Rough figures, taken from calculations and perturbed at random

zinc-blende CdTe, complex of In occupying one Cd site and In at a site normally held by Cd at nearest-neighbour separation / approximate HSE06 / energy lowering upon pairing, In_Cd(+1) + In_Cd(+1) + 2 e⁻ → In_Cd–In_Cd(0) -0.28 eV
HfZrO4 (Pc), complex of N replacing an O atom and a vacancy on the O site, an ordered alloy / approximate HSE06 (remark: a level of N_O–v_O may be missing) / binding energy of the pair in charge state +1 0.86 eV